Estimates from a network trained on simulations for possibly hypothetical materials

- InAc<sub>3</sub>Se<sub>6</sub> (221) [Cmc2<sub>1</sub>]: ML-r2SCAN+rVV10 surface formation energy 0.62 J m⁻²
- MnSrSiO<sub>5</sub> (001) [P-1]: ML-r2SCAN+rVV10 surface formation energy 1.26 J m⁻²
- DyHCl2 [P21/m], (10-1) surface: ML-r2SCAN+rVV10 surface formation energy 0.24 J m⁻²
- InY<sub>3</sub>N<sub>4</sub> (10-17) [R-3m]: ML-DFT (r2SCAN) surface formation energy 1.18 J m⁻²